Machine-learning estimates, not calculations

Q: What does ML-hybrid DFT (HSE06) give for the v_Te-Cu_i complex in cadmium telluride (CdTe) (remark: shallow levels aren't counted)?
A: The (3+/+) charge transition level above the VBM is 0.6 eV.

Q: What does ML-hybrid DFT (HSE06) give for the O_N-Li_i complex in h-boron nitride (remark: shallow levels aren't counted)?
A: The (+/0) charge transition level above the VBM is 3.16 eV.

Q: What does ML-hybrid DFT (HSE06) give for Ga on O's site next to interstitial Fe in MgO (Fm-3m) (remark: shallow levels aren't counted)?
A: The (+/0) charge transition level above the VBM is 3.84 eV.

Task: estimate the ML-predicted hybrid DFT (HSE06) result for the Sb_Zr-Ta_Zr complex in m-zirconia (remark: shallow levels aren't counted).
Answer: (2+/0) charge transition level above the VBM 3.38 eV

Q: What does estimated hybrid DFT (HSE06) give for the Al_In-Be_In complex in bixbyite indium oxide (remark: shallow levels aren't counted)?
A: The (2+/+) charge transition level above the VBM is 0.49 eV.

Task: estimate the estimated hybrid DFT (HSE06) result for the In_Ga-Li_Ga complex in gallium phosphide (GaP) (remark: shallow levels aren't counted).
Answer: (-/2-) charge transition level above the VBM 0.58 eV

Task: estimate the ML-estimated hybrid DFT (HSE06) result for Be on Ge's site next to Ga on Ge's site in diamond-cubic Ge (Fd-3m) (remark: shallow levels aren't counted).
Answer: (2-/3-) charge transition level above the VBM 0.4 eV

Task: estimate the ML-hybrid DFT (HSE06) result for C on O's site next to Cd on Ge's site in alpha-quartz GeO2 (P3121) (remark: shallow levels aren't counted).
Answer: (+/0) charge transition level above the VBM 2.96 eV

Task: estimate the ML-predicted hybrid DFT (HSE06) result for the B_Ga-N_i complex in gallium arsenide (GaAs) (remark: shallow levels aren't counted).
Answer: (0/-) charge transition level above the VBM 0.64 eV

Q: What does surrogate hybrid DFT (HSE06) give for the N_Si-K_i complex in silicon (Si) (remark: shallow levels aren't counted)?
A: The (+/0) charge transition level above the VBM is 0.14 eV.

Task: estimate the ML-hybrid DFT (HSE06) result for the Li_i-N_i complex in m-hafnium oxide (remark: shallow levels aren't counted).
Answer: (0/2-) charge transition level above the VBM 3.43 eV

Task: estimate the ML-estimated hybrid DFT (HSE06) result for the C_Ca-Zr_Ca complex in fluorite calcium fluoride (remark: shallow levels aren't counted).
Answer: (0/-) charge transition level above the VBM 6.57 eV

Q: What does estimated hybrid DFT (HSE06) give for In on Al's site next to interstitial Cu in α-Al2O3 (R-3c) (remark: shallow levels aren't counted)?
A: The (+/-) charge transition level above the VBM is 6.68 eV.

Q: What does ML-predicted hybrid DFT (HSE06) give for the C_Si-Li_Si complex in alpha-quartz silica (P3221) (remark: shallow levels aren't counted)?
A: The (+/0) charge transition level above the VBM is 1.5 eV.

Q: What does ML-estimated hybrid DFT (HSE06) give for the F_C-Fe_i complex in 4H-silicon carbide (remark: shallow levels aren't counted)?
A: The (0/-) charge transition level above the VBM is 2.85 eV.

Task: estimate the ML-hybrid DFT (HSE06) result for the Mg_Hf-O_i complex in monoclinic HZO (HfZrO4) (Pc) (compositionally ordered alloy) (remark: shallow levels aren't counted).
Answer: (+/0) charge transition level above the VBM 0.84 eV

Q: What does ML-hybrid DFT (HSE06) give for the Be_La-Mo_Al complex in rhombohedral lanthanum aluminate (R-3c) (remark: shallow levels aren't counted)?
A: The (-/2-) charge transition level above the VBM is 4.81 eV.

Q: What does surrogate hybrid DFT (HSE06) give for the Li_Ga-Si_N complex in gallium nitride (GaN) (remark: shallow levels aren't counted)?
A: The (3+/2+) charge transition level above the VBM is 1.31 eV.

Q: What does ML-estimated hybrid DFT (HSE06) give for the Fe_i-Na_i complex in indium phosphide (InP) (remark: shallow levels aren't counted)?
A: The (2+/+) charge transition level above the VBM is 0.65 eV.

Q: What does surrogate hybrid DFT (HSE06) give for Cl on Se's site next to interstitial Mn in 2H-WSe2 (P63/mmc) (remark: shallow levels aren't counted)?
A: The (3+/2+) charge transition level above the VBM is 0.19 eV.

Q: What does surrogate hybrid DFT (HSE06) give for the Be_i-Co_i complex in rutile (titanium dioxide) (remark: shallow levels aren't counted)?
A: The (4+/3+) charge transition level above the VBM is 2.1 eV.

Q: What does surrogate hybrid DFT (HSE06) give for the S_O-v_Si complex in tetragonal hafnium silicate (HfSiO4) (I41/amd) (remark: shallow levels aren't counted)?
A: The (0/-) charge transition level above the VBM is 3.33 eV.

Q: What does surrogate hybrid DFT (HSE06) give for the Se_O-Zn_Ga complex in beta-gallium oxide (C2/m) (remark: shallow levels aren't counted)?
A: The (5+/3+) charge transition level above the VBM is 0.93 eV.

Q: What does estimated hybrid DFT (HSE06) give for the Mg_Si-Sb_Si complex in β-silicon nitride (P63/m) (remark: shallow levels aren't counted)?
A: The (-/3-) charge transition level above the VBM is 4.5 eV.